Formula  Symmetry  System  Functional  Remark  Defect formation energy with E_F halfway between the VBM and CBM [eV]
SrSc₆O₄(PO₄)₄  No. 2  Er incorporated on the Sr sublattice (Er_Sr), Δμ at the growth limit of lowest defect ΔH_f  ML-r2SCAN with HSE06 band edges  further charges may be stable  0.13